Within ML-HSE06, ZnHfN$_{2}$ (space group R$\bar{3}$m, #166) is found to have a predicted band gap of 2.78 eV.

the BaAu$_{3}$In$_{3}$(001) surface (space group Pmmn, #59) was studied in ML-r²SCAN, where its WF equals 3.47 eV.

The (010) surface plane of YLiGeO4 (space group P21/c) (from the bulk band edges) was studied in ML-HSE06, where its ionization energy equals 8.16 eV.

Within ML-r²SCAN, the GdYCu$_{2}$O$_{4}$(0001) surface (space group P$\bar{3}$m1, #164) is found to have an ionization energy of 4.56 eV.

Ag2MgZrS4 (space group I-4) was studied in ML-HSE06, where its ion-clamped dielectric constant equals 5.30.

the barium antimonate(3$\bar{1}$$\bar{2}$1) surface (space group P$\bar{3}$1m, #162) (from the bulk band edges) was studied in ML-HSE06, where its ionization energy equals 8.37 eV.

rhombohedral Ba$_{3}$Nb$_{2}$O$_{8}$ (01$\bar{1}$2) on a trigonal GST (0001) substrate was studied in ML-r2SCAN+rVV10 (remark: this method failed a lab check), where its work of separation equals 0.31 J/m2.

Within an ML model of a dielectric-dependent hybrid with spin–orbit coupling, the β-Al$_{0.25}$In$_{0.5}$Ga$_{1.25}$O$_{3}$/β-Ga$_{0.75}$Al$_{1.25}$O$_{3}$ heterojunction, coherently strained to (001)-oriented β-Ga$_{2}$O$_{3}$ (remark: this method failed a lab check) is found to have a conduction band lineup (β-Al$_{1.25}$Ga$_{0.75}$O$_{3}$ measured from β-Al$_{0.25}$In$_{0.5}$Ga$_{1.25}$O$_{3}$) of 1.28 eV.

Within ML-GW (G₀W₀@r2SCAN), Rb2MgTeWO6 (space group R-3m) is found to have a predicted band gap of 4.33 eV.

CaY2Sc4BeSn2O15 (space group P21/c) was studied in ML-r²SCAN, where its predicted band gap equals 4.29 eV.

a cubic cadmium selenide (111)A/cubic calcium oxide (100) junction was studied in ML-r2SCAN+rVV10 with HSE06 band edges, where its valence band lineup (CdSe measured from CaO) equals 1.14 eV.

Within ML-HSE06 with spin–orbit coupling, the In$_{0.75}$Ga$_{0.25}$As$_{0.75}$Sb$_{0.25}$/AlSb$_{0.5}$As$_{0.5}$ heterojunction, coherently strained to (110)-oriented In$_{0.625}$Ga$_{0.375}$As (remark: this method failed a lab check) is found to have a conduction band lineup (AlAs$_{0.5}$Sb$_{0.5}$ measured from In$_{0.75}$Ga$_{0.25}$As$_{0.75}$Sb$_{0.25}$) of 0.88 eV.

the Ruddlesden–Popper Sr$_{3}$Zr$_{2}$O$_{7}$(010) surface (space group Cmc2$_{1}$, #36) was studied in ML-r²SCAN, where its ionization energy equals 4.43 eV.

Within ML-r2SCAN with HSE06 band edges, the point defect K$_{Ba}$ in Ba$_{4}$RhTaO$_{8}$ (space group Cmmm, #65) (remark: further charges may be stable) is found to have a (0/−1) CTL above the VBM of 0.62 eV.

amorphous 39.9Ga$_{2}$O$_{3}$-30.8SiO$_{2}$-29.4SnO$_{2}$ (mol%) was studied in ML-r²SCAN (remark: a learned potential made the glass), where its total dielectric constant (electronic + ionic) equals 10.1.

Within an ML model of a dielectric-dependent hybrid with spin–orbit coupling, the Ba$_{0.5}$Ca$_{0.5}$Zr$_{0.75}$Ge$_{0.25}$O$_{3}$/strontium hafnate heterojunction, coherently strained to (001)-oriented SrTiO$_{3}$ (remark: this method failed a lab check) is found to have a conduction band lineup (SrHfO$_{3}$ measured from Ba$_{0.5}$Ca$_{0.5}$Zr$_{0.75}$Ge$_{0.25}$O$_{3}$) of 0.52 eV.

Li$_{4}$LaSnF$_{11}$ (space group Pnma, #62) was studied in ML-r²SCAN, where its electron band mass equals 1.40 m0.

Within ML-HSE06, amorphous 64.9SiO$_{2}$-29.7La$_{2}$O$_{3}$-5.4Y$_{2}$O$_{3}$ (mol%) (remark: a learned potential made the glass) is found to have a predicted band gap including tail states of 5.71 eV.

Ca$_{46}$La$_{33}$Zr$_{21}$ metallic glass was studied in ML-r²SCAN (remark: a learned potential made the glass; the modulus is about 15% above a fully relaxed glass's), where its Young modulus equals 23.5 GPa.

The point defect Va$_{K}$ in Rb$_{2}$KBa$_{2}$W$_{2}$O$_{8}$(AsO$_{4}$) (space group P$\bar{1}$, #2) (in the growth that favours it most) was studied in ML-r2SCAN with HSE06 band edges (remark: further charges may be stable), where its defect formation enthalpy with the Fermi energy at midgap equals 0.31 eV.

Bi in dilute solid solution in barium (space group P6$_{3}$/mmc, #194) was studied in ML-r²SCAN, where its solution energy relative to the elemental solute equals -2.11 eV.

Within ML-HSE06, the point defect Cu$_{i}$ in Ba$_{2}$CBi (space group I$\bar{4}$2d, #122) (remark: further charges may be stable) is found to have a (+1/0) CTL above the VBM of 0.92 eV.

Fm-3m Al(110) on Pm-3m BaSnO3(100), fit 2 was studied in ML-r2SCAN+rVV10 (remark: this method failed a lab check), where its work of separation equals 2.32 J/m2.

Within ML-r2SCAN with HSE06 band edges, aluminum antimonide (001) contacted by SbC$_{2}$ (remark: this method failed a lab check) is found to have an electron Schottky barrier of 0.89 eV.

Within ML-r²SCAN, CdZnTe$_{2}$ (110) contacted by Y$_{3}$Si$_{5}$ is found to have an interfacial energy per unit area (γ$_{int}$) of -0.05 J/m2.

SrSnO3/K0.5Na0.5TaO3 on SrTiO3(001) was studied in an ML model of a dielectric-dependent hybrid with spin–orbit coupling (remark: this method failed a lab check), where its conduction band lineup (K$_{0.5}$Na$_{0.5}$TaO$_{3}$ measured from SrSnO$_{3}$) equals -0.31 eV.

Tl$_{2}$VTe$_{3}$O$_{12}$ (space group R$\bar{3}$m, #166) (at 300 K) was studied in ML-r²SCAN, where its lattice thermal conductivity κ$_{pure}$ of isotopically pure material equals 2.15 W/mK.

Within ML-r²SCAN, K$_{2}$LiAsF$_{6}$ (space group I4/mmm, #139) is found to have an effective hole mass of 3.5 m0.

Within ML-r2SCAN with HSE06's shift, a-Si$_{0.7}$La$_{0.3}$O$_{0.944}$N$_{0.604}$ (remark: a learned potential made the glass; this method failed a lab check) is found to have a predicted Tauc gap of 4.69 eV.

the NiSi$_{3}$P$_{4}$(001) surface (space group Cm, #8) was studied in ML-r2SCAN+rVV10, where its surface formation energy equals 1.06 J/m2.

Within ML-r²SCAN, Hf$_{5}$InSb$_{3}$ (space group P6$_{3}$/mcm, #193) is found to have a shear modulus μ of 60 GPa.

Within ML-r²SCAN, KInSe$_{2}$ (space group I4/mcm, #140) is found to have an ion-clamped dielectric constant of 5.28.